Values estimated by a neural network (not simulated directly):

ML-r2SCAN+rVV10 with HSE06 band edges gives I4/mmm Ba₄As₂O(001) deposited on Pm3̄m SrTiO₃(100) a hole barrier from Ba₄As₂O into SrTiO₃ of 3.0 eV.
ML-r2SCAN+rVV10 with HSE06 band edges predicts that P6₃/mmc MoSe₂(0001) deposited on P4̄3m Cu₃NbSe₄(100) has a hole barrier from MoSe₂ into Cu₃NbSe₄ of -0.2 eV.
ML-r2SCAN+rVV10 with HSE06 band edges predicts that Pm-3m KMgF3(100) on Fm-3m BaF2(110) has a hole barrier from KMgF₃ into BaF₂ of 0.0 eV.
ML-r2SCAN+rVV10 with HSE06 band edges gives Pnma GeS(100) deposited on C2/m In₂Ge₂O₇(010) a hole barrier from GeS into In₂Ge₂O₇ of 3.1 eV.
ML-r2SCAN+rVV10 with HSE06 band edges predicts that Pna2₁ MgSiN₂(120) deposited on Pmc2₁ AlInN₂(110) [wurtzite (10-10)], fit 2 has a hole barrier from MgSiN₂ into AlInN₂ of -0.2 eV.
ML-r2SCAN+rVV10 with HSE06 band edges gives P4₂/mbc SeO₂(100) deposited on Fm3̄m GeTe(100), fit 2 a hole barrier from SeO₂ into GeTe of -4.4 eV.
ML-r2SCAN+rVV10 with HSE06 band edges gives F4̄3m CdTe(110) deposited on P6₃/mmc MoTe₂(0001) a hole barrier from CdTe into MoTe₂ of -0.3 eV.
ML-r2SCAN+rVV10 with HSE06 band edges gives Pn-3m SiC2N4(100) on P-4m2 AlGaAs2(100) [zincblende (110)] a hole barrier from SiC₂N₄ into AlGaAs₂ of -1.9 eV.
ML-r2SCAN+rVV10 with HSE06 band edges predicts that Fm3̄m CaF₂(110) deposited on Fm3̄m CaF₂(111) has a hole barrier from the film into the substrate of 0.0 eV.
ML-r2SCAN+rVV10 with HSE06 band edges gives Pnma TcP₃(100) deposited on Pm3̄m SrTiO₃(100) a hole barrier from TcP₃ into SrTiO₃ of 2.1 eV.
ML-r2SCAN+rVV10 with HSE06 band edges gives Fd3̄m Ge(110) deposited on Pnma La₂TiO₅(001) a hole barrier from Ge into La₂TiO₅ of 3.6 eV.
ML-r2SCAN+rVV10 with HSE06 band edges predicts that P2₁3 OsSi(110) deposited on Pnnm InS(100) has a hole barrier from OsSi into InS of 1.7 eV.
ML-r2SCAN+rVV10 with HSE06 band edges predicts that Pnma PbBi₂S₄(001) deposited on F4̄3m BN(110) has a hole barrier from PbBi₂S₄ into BN of 1.2 eV.
ML-r2SCAN+rVV10 with HSE06 band edges gives R-3m Sb2Te3(0001) on P213 RuSi(110) a hole barrier from Sb₂Te₃ into RuSi of 0.0 eV.
ML-r2SCAN+rVV10 with HSE06 band edges predicts that P3̄m1 Ge₂As₂Te₅(0001) deposited on P2/c MgWO₄(010) has a hole barrier from Ge₂As₂Te₅ into MgWO₄ of 3.0 eV.
ML-r2SCAN+rVV10 with HSE06 band edges predicts that Fm-3m CaS(100) on P3121 Se(10-10) has a hole barrier from CaS into Se of -0.3 eV.
ML-r2SCAN+rVV10 with HSE06 band edges predicts that P6₃/mmc K₃Sb(0001) deposited on P4̄m2 InGaAs₂(112) [zincblende (110)] has a hole barrier from K₃Sb into InGaAs₂ of 0.5 eV.
ML-r2SCAN+rVV10 with HSE06 band edges gives I4̄2d CuBSe₂(101) deposited on P4/nmm LiOH(001) a hole barrier from CuBSe₂ into LiOH of 2.7 eV.
ML-r2SCAN+rVV10 with HSE06 band edges gives Fm3̄m AgBr(100) deposited on F4̄3m InSb(110) a hole barrier from AgBr into InSb of -1.2 eV.
ML-r2SCAN+rVV10 with HSE06 band edges predicts that R3̄m KLuS₂(101̄4) deposited on Pbam PbZrO₃(001), fit 2 has a hole barrier from KLuS₂ into PbZrO₃ of 1.2 eV.
ML-r2SCAN+rVV10 with HSE06 band edges gives Cmc21 Rb2S3(110) on Pmn21 Ag3PSe4(010) a hole barrier from Rb₂S₃ into Ag₃PSe₄ of 0.3 eV.
ML-r2SCAN+rVV10 with HSE06 band edges gives P3̄m1 HfS₂(0001) deposited on P4₂/mnm MgF₂(101) a hole barrier from HfS₂ into MgF₂ of 3.7 eV.
ML-r2SCAN+rVV10 with HSE06 band edges predicts that Fd3̄m C(110) deposited on R3̄c Ga₂O₃(011̄2) has a hole barrier from C into Ga₂O₃ of 2.4 eV.
ML-r2SCAN+rVV10 with HSE06 band edges gives P4₂/mnm Bi₂MgO₆(101) deposited on Fm3̄m ZrO₂(110) a hole barrier from Bi₂MgO₆ into ZrO₂ of -0.5 eV.
ML-r2SCAN+rVV10 with HSE06 band edges gives Fm3̄m Mg₂Sn(111) deposited on R3̄m CuInO₂(011̄2) a hole barrier from Mg₂Sn into CuInO₂ of 1.7 eV.
ML-r2SCAN+rVV10 with HSE06 band edges predicts that C2/m SrBi₂O₄(100) deposited on Pnma GeSe(100) has a hole barrier from SrBi₂O₄ into GeSe of -1.1 eV.
ML-r2SCAN+rVV10 with HSE06 band edges gives P6₃/mmc BaNiO₃(112̄0) deposited on P2₁/c Ba₂Bi₂O₅(100) a hole barrier from BaNiO₃ into Ba₂Bi₂O₅ of -1.4 eV.
ML-r2SCAN+rVV10 with HSE06 band edges predicts that Fm3̄m BaSe(100) deposited on R3̄m Al₄C₃(0001) has a hole barrier from BaSe into Al₄C₃ of -0.7 eV.
ML-r2SCAN+rVV10 with HSE06 band edges gives Imma MgB₇(010) deposited on R3̄c AlF₃(011̄2) a hole barrier from MgB₇ into AlF₃ of 6.5 eV.
ML-r2SCAN+rVV10 with HSE06 band edges predicts that I4₁/a BaAu₂O₄(112) deposited on F4̄3m GaAs(110) has a hole barrier from BaAu₂O₄ into GaAs of -1.5 eV.
ML-r2SCAN+rVV10 with HSE06 band edges predicts that Fm3̄m LiF(100) deposited on I4/mmm Ca₂ZnN₂(001) has a hole barrier from LiF into Ca₂ZnN₂ of -6.2 eV.
ML-r2SCAN+rVV10 with HSE06 band edges gives Fdd2 Sr₃As₄(110) deposited on F4̄3m GaAs(110) a hole barrier from Sr₃As₄ into GaAs of 0.0 eV.